Approximate values from a learned model for possibly hypothetical materials (not simulated directly).

When Ge vacancy in Bi6Ge3TeO18 in P1 is calculated with ML-r2SCAN with HSE06 band edges (remark: further charges may be stable), the (0/1-) level relative to the valence band maximum is 1.52 eV.
When a Mg_Ga center in ordered Ga0.75Al0.25N in Pm, no. 6 is calculated with ML-HSE06 hybrid DFT (remark: further charges may be stable), the (0/1-) level relative to the valence band maximum is 0.36 eV.
We ran ML-HSE06 hybrid DFT on a Mg_Sc center in ordered Sc0.125Ga0.875N in Cm, no. 8 (remark: further charges may be stable) and found that its (0/1-) level relative to the valence band maximum is 0.45 eV.
We ran ML-HSE06 hybrid DFT on Mg on Al's site in CaAl4O7 in C2/c (remark: further charges may be stable) and found that its (0/1-) level relative to the valence band maximum is 0.93 eV.
We ran ML-r2SCAN with HSE06 band edges on a Li_Sr center in Ba6SrZr(BO3)6 in R-3, no. 148 (remark: further charges may be stable) and found that its (0/1-) level relative to the valence band maximum is 1.48 eV.
When a Mg_Al center in Cu2AlBS4 in I-4, no. 82 is calculated with ML-r2SCAN with HSE06 band edges (remark: further charges may be stable), the (0/1-) level relative to the valence band maximum is 0.27 eV.
When Pu vacancy in Tl3YPu2Te6 in C2/m is calculated with ML-r2SCAN with HSE06 band edges (remark: further charges may be stable), the (0/1-) level relative to the valence band maximum is 0.08 eV.
When a Si_Al center in ordered In0.2Al0.8Sb in Imm2, no. 44 is calculated with ML-HSE06 hybrid DFT (remark: further charges may be stable), the (0/1-) level relative to the valence band maximum is 1.41 eV.